# Approximate values from a learned model for known or invented materials (not first-principles results)

* Hf₆Al₃Sn₄N₆ (Amm2): ML-GGA-PBEsol resistivity ρ at 300 K 23.2 μΩ cm
* Mn₂CoSi₃Sn₂ (Imm2): ML-r²SCAN resistivity ρ at 300 K 57 μΩ cm